Surrogate-model predictions

When I222 Ag2BaSnSe4(001) on top of F-43m TiNiSn(110) is calculated with ML-r2SCAN+rVV10, the work of separation is 1.8 J/m².
When a rhombohedral RbLuSe<sub>2</sub>(0001)/tetragonal Ag<sub>2</sub>BaGeS<sub>4</sub>(100) junction is calculated with ML-r2SCAN+rVV10, the work of separation is 0.33 J/m².
When Pnma PdSi(011) on P63mc InN(10-10) is calculated with ML-r2SCAN+rVV10 (remark: this method failed a lab check: work of separation), the work of separation is 2.87 J/m².
When a cubic LaB<sub>6</sub>(111)/fluorite-type NiSi<sub>2</sub>(111) junction is calculated with ML-r2SCAN+rVV10, the work of separation is 1.61 J/m².
When an orthorhombic InGaN<sub>2</sub>(010) [wurtzite (10-10)]/tetragonal Sr<sub>2</sub>TiO<sub>4</sub>(001) junction is calculated with ML-r2SCAN+rVV10, the work of separation is 1.15 J/m².
When a hexagonal BaAg<sub>5</sub>(10-10)/hexagonal Re(0001) junction is calculated with ML-r2SCAN+rVV10, the work of separation is 2.48 J/m².
When a cubic Rb<sub>2</sub>O(111)/hexagonal MoTe<sub>2</sub>(0001) junction is calculated with ML-r2SCAN+rVV10, the work of separation is 0.33 J/m².
When a cubic HfN(100)/cubic Fe(110) junction is calculated with ML-r2SCAN+rVV10, the work of separation is 2.91 J/m².
We ran ML-r2SCAN+rVV10 on P63/mmc NiSb(10-11) on P6/mmm LaGa2(0001) and found that its work of separation is 2.68 J/m².
When P63/mmc AuSn(10-10) on Cmcm TaB(010) is calculated with ML-r2SCAN+rVV10, the work of separation is 3.25 J/m².
When a Heusler Co<sub>2</sub>MnSn(110)/cubic YSe(100) junction is calculated with ML-r2SCAN+rVV10, the work of separation is 1.86 J/m².
We ran ML-r2SCAN+rVV10 on a hexagonal AuSn(0001)/trigonal HfS<sub>2</sub>(0001) junction (remark: this method failed a lab check: work of separation) and found that its work of separation is 0.54 J/m².
We ran ML-r2SCAN+rVV10 on a cubic Si(111)/trirutile Bi<sub>2</sub>MgO<sub>6</sub>(110) junction and found that its work of separation is 5.5 J/m².
When P4/nmm InBi(001) on Fm-3m Rb2SnCl6(100) is calculated with ML-r2SCAN+rVV10 (remark: this method failed a lab check: work of separation), the work of separation is 0.18 J/m².
When a bcc Nb(110)/CsCl-type YbIn(110) junction is calculated with ML-r2SCAN+rVV10, the work of separation is 2.77 J/m².
When a monoclinic YTaO<sub>4</sub>(001)/cubic AlAs(110) junction is calculated with ML-r2SCAN+rVV10, the work of separation is 1.25 J/m².
When a fcc Ag(100)/β-WP<sub>2</sub>(111) junction is calculated with ML-r2SCAN+rVV10, the work of separation is 1.9 J/m².
When a cubic V<sub>3</sub>Si(100)/tetragonal ZrS(001) junction is calculated with ML-r2SCAN+rVV10, the work of separation is 1.9 J/m².
We ran ML-r2SCAN+rVV10 on a C15 YPt<sub>2</sub>(110)/trigonal Si<sub>3</sub>N<sub>4</sub>(10-10) junction (remark: this method failed a lab check: work of separation) and found that its work of separation is 3.45 J/m².
We ran ML-r2SCAN+rVV10 on Pbam Ti9Se2(010) on Pnma Sr2Ge(100) (remark: this method failed a lab check: work of separation) and found that its work of separation is 1.13 J/m².
When a tetragonal Mo<sub>5</sub>Si<sub>3</sub>(110)/cubic ScNiSb(110) junction is calculated with ML-r2SCAN+rVV10 (remark: this method failed a lab check: work of separation), the work of separation is 2.84 J/m².
We ran ML-r2SCAN+rVV10 on I-42m V3S(110) on Pm-3n Nb3Te(111) and found that its work of separation is 3.47 J/m².
When an Os(0001)/B-terminated VB<sub>2</sub>(0001) stack is calculated with ML-r2SCAN+rVV10 (remark: this method has passed no lab check, and failed one on pairs that react), the work of separation is 4.61 J/m².
We ran ML-r2SCAN+rVV10 on Fm-3m Pt(110) on P6/mmm SrAg5(0001) and found that its work of separation is 3.39 J/m².